* La2FeTiAsN3 [P4/nmm], (001) surface: ML-DFT (r2SCAN) E_surf 1.1 J/m^2
* Si₀.₆₂Al₀.₂₆La₀.₁₂O₁.₈₁ glass: ML-DFT (r2SCAN) (remark: a learned potential made the glass) formation energy E_f -3.1 eV atom⁻¹
* PbTi₀.₂₅Hf₀.₇₅O₃/Ca₀.₅Pb₀.₅Sn₀.₅Ti₀.₅O₃ heterojunction, strained to PbSnO₃ (001): an ML model of a dielectric-dependent hybrid + spin-orbit coupling (remark: this method failed a lab check) conduction band step from PbHf₀.₇₅Ti₀.₂₅O₃ to Ca₀.₅Pb₀.₅Sn₀.₅Ti₀.₅O₃ 0.2 eV
* AgBO2 [I-42d], (102) surface, from the bulk band edges: ML-DFT (r2SCAN) IP 5.5 eV
* hexagonal Co(101̄0) contact on BaSiF₆(112̄0): ML-r2SCAN+rVV10 with HSE06 band edges (remark: this method failed a lab check) n-SBH 3.9 eV
* amorphous Sb17As9Se64Te10: an ML model of a learned potential mass density 4.9 g/cm3
* Rh₂YSi₂ [P4/nmm]: ML-DFT (r2SCAN) bulk modulus B 171 GPa
* Mg6Si11TcNiPd12 [Cm], (010) surface: ML-DFT (r2SCAN) electron work function 4.4 eV
* Ti₃B₄(001) covered by Cu₃Al(001): ML-r2SCAN+rVV10 (remark: this method failed a lab check) W_sep 3.0 J/m^2
* Zr3Pd3Bi4 [I-43d]: ML-hybrid DFT (HSE06) estimated E_gap 0.7 eV
* Sn₃CuSi₈Te₁₂ [P2₁2₁2]: ML-r2SCAN+rVV10 modulus of rigidity (G) 18 GPa
* HfC/CdS(0001) contact: ML-DFT (r2SCAN) γ_int -0.4 J/m^2
* AgZn₃TeO₆F(001) surface [P2₁/m]: ML-DFT (r2SCAN) E_surf 0.7 J/m^2
* TaV6Mo5 [Cmmm]: ML-DFT (r2SCAN) ρ(300 K) 14 uOhm cm
* Se₀.₅Ge₀.₃₃Te₀.₁₇ glass: ML-hybrid DFT (HSE06) (remark: a learned potential made the glass) estimated gap without tail states 1.8 eV
* Ga₀.₅₉P₀.₂₅Nb₀.₁₆O₁.₉₁ glass: ML-r2SCAN with HSE06's shift (remark: a learned potential made the glass; this method failed a lab check) estimated E_Tauc 4.7 eV